# A fitted model's guesses (not simulated directly)

Nb<sub>14</sub>Ga<sub>16</sub>Fe<sub>7</sub>Mo<sub>2</sub>Ru (#107) was studied in ML-r2SCAN meta-GGA, where its maximum local spin magnetic moment μ<sub>spin</sub> within a sphere equals 2.42 μ_B. VFeRh (Pmm2) was studied in ML-r2SCAN meta-GGA, where its maximum local spin magnetic moment μ<sub>spin</sub> within a sphere equals 2.74 μ_B. C<sub>8</sub>H<sub>10</sub>CrO<sub>4</sub> (#2) was studied in ML-r2SCAN+rVV10, where its maximum local spin magnetic moment μ<sub>spin</sub> within a sphere equals 2.04 μ_B. Within ML-r2SCAN meta-GGA, Mn<sub>3</sub>Pt<sub>4</sub>Ag (#69) is found to have a maximum local spin magnetic moment μ<sub>spin</sub> within a sphere of 4.02 μ_B.